Rough figures, taken from calculations and perturbed at random.

Applied to N on Te's site next to P on Te's site in ZnTe (F-43m) (remark: a lower state of N_Te–P_Te(-1) may be missing), approximate HSE06 gives the metastable E_CBM - E(2-/-) as 2.4 eV.
The approximate HSE06 number for the metastable E_CBM - E(-/0) of a La dopant on a Zr site neighboring a N dopant on an O site in monoclinic ZrO2 is 2.5 eV.
For a system consisting of interstitial Cu in monoclinic HfO2 (P21/c), the approximate HSE06 metastable E_CBM - E(-/0) is about 0.72 eV.
Note that the approximate HSE06 metastable donor ionization energy (0/+) for C on O's site next to Lu on Hf's site in monoclinic HfO2 (P21/c) is about 2.43 eV.
The metastable E_CBM - E(-/0) that approximate HSE06 assigns to a F dopant on a C site neighboring a Mg dopant on a Si site in 4H-SiC is 0.82 eV.
Checked the approximate HSE06 metastable E_CBM - E(2+/3+) for a Hf dopant on an Y site neighboring a N dopant on an O site in bixbyite Y2O3 and got 3.8 eV.
Method: approximate HSE06; property: metastable E_CBM - E(2-/-); structure: an In dopant on a Hf site neighboring H at an interstitial site in monoclinic HfO2; value: 2.8 eV.
The approximate HSE06 value of the metastable E_CBM - E(3+/4+) for F on O's site next to S on O's site in beta-Ga2O3 (C2/m) is about 4.29 eV.
System: a F dopant on an O site neighboring H at an interstitial site in rhombohedral LaAlO3; functional: approximate HSE06; metastable donor ionization energy (0/+): 3.10 eV.
The table lists the approximate HSE06 metastable E_CBM - E(4-/3-) for C on O's site next to a vacancy of O in HfO2 (Pca21) as about 1.2 eV.
If you need the metastable E_CBM - E(3-/2-) for a Si dopant on a Sc site neighboring a vacancy on the O sublattice in cubic Sc2O3 (Ia-3), approximate HSE06 gives 0.65 eV.
For reference, the approximate HSE06 metastable E_CBM - E(2+/3+) for a F dopant on an O site neighboring a vacancy on the O sublattice in alpha-quartz GeO2 (P3121) (remark: F_O–v_O(+3) may not be converged) is about 2.7 eV.
Our approximate HSE06 estimate of the metastable E_CBM - E(2-/-) for C on O's site next to Ti on Hf's site in HfO2 (Pca21) is 2.8 eV.
Question: For F on O's site next to Si on Ge's site in α-quartz GeO2 (P3121), what is the metastable donor ionization energy (0/+) in approximate HSE06? Answer: about 1.03 eV.
The metastable E_CBM - E(+/2+) obtained with approximate HSE06 for interstitial O in HfZrO4 (Pc, alloy in an ordered configuration) (remark: the host may rearrange around O_i(+2)) is about 4.08 eV.
Density functional theory with approximate HSE06 puts the metastable donor ionization energy (0/+) for C on O's site next to Zn on Ga's site in β-Ga2O3 (C2/m) at about 1.81 eV.
Next is C on O's site next to Zn on In's site in bixbyite In2O3 (Ia-3), where approximate HSE06 puts the metastable E_CBM - E(3+/4+) at 2.2 eV.
What does approximate HSE06 give for the metastable donor ionization energy (0/+) of a vacancy on the Ti sublattice neighboring H at an interstitial site in antiferrodistortive SrTiO3 (remark: sensitive to the host's soft mode; the perfect host can distort, which the reference lacks; the host may rearrange around v_Ti–H_i(+1); the host may rearrange around v_Ti–H_i(0))? about 1.68 eV.
